ML estimates for real and hypothetical materials (not simulated directly):

Calculations on Rh with S in solid solution (550 K) with ML-r²SCAN yield a free energy of grain boundary segregation of -1.58 eV.
Calculations on Co with Li in solid solution (900 K) with ML-r²SCAN yield a free energy of grain boundary segregation of -0.23 eV.
Calculations on Ti with F in solid solution (650 K) with ML-r²SCAN yield a free energy of grain boundary segregation of -0.17 eV.
Calculations on Ta with Tl in solid solution (600 K) with ML-r²SCAN yield a free energy of grain boundary segregation of -0.53 eV.
With ML-r²SCAN, we obtain for Rh with Zr in solid solution (900 K) a free energy of grain boundary segregation of -0.52 eV.
With ML-r²SCAN, we obtain for indium in hexagonal close-packed cobalt at 900 K a free energy of grain boundary segregation of -0.58 eV.
Calculations on palladium in hexagonal close-packed cobalt at 600 K with ML-r²SCAN yield a free energy of grain boundary segregation of -0.26 eV.
With ML-r²SCAN, we obtain for Ga in Al at 500 K a free energy of grain boundary segregation of -0.24 eV.